Properties predicted by machine learning for real and hypothetical materials (not first-principles results).

Calculations on Mg3NiO9Sb2 (P6_3/mmc) with ML-r²SCAN+U yield a phonon contribution to the Helmholtz free energy (T = 600 K) of -25 meV/atom.
With ML-r²SCAN+rVV10, we obtain for CaHgGeSe4 (Ama2) a phonon contribution to the Helmholtz free energy (T = 600 K) of -208 meV/atom.
With ML-r²SCAN+U, we obtain for NiO4P2 (P4_2/mbc) a phonon contribution to the Helmholtz free energy (T = 600 K) of -18 meV/atom.
Calculations on Sc3Fe7Cu7BiO20 (P-4m2) with ML-r²SCAN yield a phonon contribution to the Helmholtz free energy (T = 600 K) of -67 meV/atom.
With ML-r²SCAN+U, we obtain for La2O7Pb2 (Fd-3m) a phonon contribution to the Helmholtz free energy (T = 600 K) of -90 meV/atom.
Calculations on CuInS4Sn (Cm) with ML-r²SCAN yield a phonon contribution to the Helmholtz free energy (T = 600 K) of -144 meV/atom.
With ML-r²SCAN, we obtain for F7MgTa (P2_1/m) a phonon contribution to the Helmholtz free energy (T = 600 K) of -75 meV/atom.
Calculations on ordered SiSbSe0.75S0.25 (P-1) with ML-r²SCAN yield a phonon contribution to the Helmholtz free energy (T = 600 K) of -156 meV/atom.